Estimates for ideal, clean interfaces

At the ML-estimated r2SCAN+rVV10 level, Fd-3m LaRh2(110) on R-3c LaCuO3(10-14) shows an ideal work of separation (W_sep) of 3.97 J m-2.
According to ML-estimated r2SCAN+rVV10, inverse perovskite K3AuO(100)/cubic LiCl(100) has an ideal work of separation (W_sep) of 0.26 J m-2.